CdZnSe2 (I-42d), interstitial H, in the growth that favours it most by ML-r2SCAN+rVV10 with HSE06 band edges (remark: further charges may be stable) → defect formation energy at mid-gap 1.68 eV
MgCd3Te4 (I-42m), Gd on Cd's site by ML-HSE (remark: further charges may be stable; 4f levels left out) → transition level ε(+/0) measured from the VBM 2.01 eV